# Approximate values from a learned model for known or invented materials (not simulated directly)

Calculations on Mg15Au [P-6m2] with ML-DFT-r2SCAN yield a C$_{11}$ of 79 GPa. With ML-DFT-r2SCAN, we obtain for Ca$_5$Mn$_2$Ga$_3$Ag$_{12}$ [Cmcm, #63] a C$_{11}$ of 99 GPa. With ML-DFT-r2SCAN, we obtain for NiCoGe [F$\bar{4}$3m, #216] a C$_{11}$ of 221 GPa. With ML-DFT-r2SCAN, we obtain for CaLaSc2GaS6O [P-1] a C$_{11}$ of 125 GPa. Calculations on NaAgXeO$_2$ [I4$_1$/amd, #141] with ML-DFT-r2SCAN yield a C$_{11}$ of 66 GPa. Calculations on BaMg$_2$Al$_6$O$_{12}$ [P$\bar{6}$, #174] with ML-DFT-r2SCAN yield a C$_{11}$ of 344 GPa. With ML-DFT-r2SCAN, we obtain for Hf$_3$Ga$_4$Al$_2$ [C2/m, #12] a C$_{11}$ of 219 GPa. With ML-DFT-r2SCAN, we obtain for Ni$_4$Al$_{11}$ [P$\bar{1}$, #2] a C$_{11}$ of 221 GPa. With ML-DFT-r2SCAN, we obtain for Ti$_{10}$Sn$_6$Si [P$\bar{3}$1m, #162] a C$_{11}$ of 230 GPa. Calculations on Y$_6$CaSe$_2$S$_3$ [C2/m, #12] with ML-DFT-r2SCAN yield a C$_{11}$ of 130 GPa. With ML-DFT-r2SCAN, we obtain for Ba$_2$EuLu$_3$ReTe$_6$O$_4$ [Fm$\bar{3}$m, #225] a C$_{11}$ of 119 GPa. Calculations on La$_2$ZnMn$_4$Ge$_3$ [P$\bar{4}$m2, #115] with ML-DFT-r2SCAN yield a C$_{11}$ of 150 GPa. With ML-r2SCAN+U, we obtain for Ba$_3$Eu$_6$Cr$_2$Pt$_3$O$_{19}$ [Immm, #71] a C$_{11}$ of 239 GPa. Calculations on C$_{12}$B$_{16}$Cl$_2$NiN$_4$O$_2$ [P$\bar{1}$, #2] with ML-r2SCAN+rVV10 yield a C$_{11}$ of 277 GPa. With ML-DFT-r2SCAN, we obtain for ScTi2Rh2 [I4/mmm] a C$_{11}$ of 200 GPa. With ML-DFT-r2SCAN, we obtain for Zr$_9$Fe$_{15}$Bi$_8$Te$_4$ [P$\bar{4}$m2, #115] a C$_{11}$ of 165 GPa. With ML-DFT-r2SCAN, we obtain for ordered Mg$_{0.5}$Zn$_{0.5}$CuPd$_2$Pt [Pm, #6] a C$_{11}$ of 244 GPa. Calculations on NbVWFe$_2$ [P2$_1$/m, #11] with ML-DFT-r2SCAN yield a C$_{11}$ of 304 GPa. Calculations on Tl$_4$As$_3$PO$_{16}$ [P312, #149] with ML-DFT-r2SCAN yield a C$_{11}$ of 187 GPa. Calculations on Tl$_4$V$_2$In$_2$Cu$_3$AuS$_{12}$ [P$\bar{1}$, #2] with ML-r2SCAN+rVV10 yield a C$_{11}$ of 54 GPa. With ML-DFT-r2SCAN, we obtain for SrCu$_6$Si$_2$ [P4/mmm, #123] a C$_{11}$ of 206 GPa. With ML-DFT-r2SCAN, we obtain for Lu$_2$Zr$_3$Ga$_8$O$_5$ [P4$_2$/mmc, #131] a C$_{11}$ of 208 GPa. With ML-DFT-r2SCAN, we obtain for La$_3$Cu$_2$Si$_4$ [C2/m, #12] a C$_{11}$ of 171 GPa. With ML-DFT-r2SCAN, we obtain for Nb2ZnSi3 [Amm2] a C$_{11}$ of 313 GPa. Calculations on Pb$_6$Se$_5$S [C2/m, #12] with ML-r2SCAN+rVV10 yield a C$_{11}$ of 94 GPa. With ML-DFT-r2SCAN, we obtain for Ru$_3$SrZn$_4$ [R$\bar{3}$m, #166] a C$_{11}$ of 196 GPa. Calculations on Fe$_5$Ru [P$\bar{6}$2m, #189] with ML-DFT-r2SCAN yield a C$_{11}$ of 277 GPa. With ML-r2SCAN+rVV10, we obtain for BaBi$_2$ [I$\bar{4}$2d, #122] a C$_{11}$ of 50 GPa. With ML-DFT-r2SCAN, we obtain for Ag$_2$ZnGa [P4/m, #83] a C$_{11}$ of 121 GPa. Calculations on ScRh5Ga4 [P4/mmm] with ML-DFT-r2SCAN yield a C$_{11}$ of 291 GPa. With ML-DFT-r2SCAN, we obtain for Pd2Zn3In [P6/mmm] a C$_{11}$ of 170 GPa. Calculations on LiSm2CoSi4Ni3 [Cmcm] with ML-DFT-r2SCAN yield a C$_{11}$ of 228 GPa.